# A fitted model's guesses for possibly hypothetical materials

CuHg2LaS4 (space group Pmn21), La on Cu's site by ML-r²SCAN with HSE06 band edges (remark: further charges may be stable) → transition level above valence band (+1/0) 1.3 eV
Pt (space group Fm-3m), dilute Au solute by ML-DFT-r2SCAN → heat of solution from its element 0.2 eV
β-Al1.5Ga0.5O3/β-AlIn0.5Ga0.5O3 on β-Al0.75In0.5Ga0.75O3(−201) by an ML model of a dielectric-dependent hybrid + spin-orbit coupling (remark: this method failed a lab check) → hole barrier from the first layer into the second -0.5 eV
AGS (space group I-42d, no. 122), Ga antisite on the S site by ML-r²SCAN with HSE06 band edges (remark: further charges may be stable) → transition level above valence band (0/-1) 1.8 eV
KS2O3 (space group Cc), interstitial H by ML-DD-RSH-CAM (remark: further charges may be stable) → transition level above valence band (+1/0) 3.8 eV
BaMg(PO$_{4}$)F (space group P2$_{1}$/c, no. 14), (10-1) surface plane by ML-DFT-r2SCAN → ionization potential 6.2 eV
amorphous La$_{0.77}$Si$_{0.15}$Ti$_{0.08}$O$_{1.61}$ by ML-DFT-HSE06 (remark: a learned potential made the glass) → predicted gap with tail states 5.0 eV
SbOF3 (space group P-1) by ML-r²SCAN and r²SCAN+rVV10 → static dielectric constant 5.4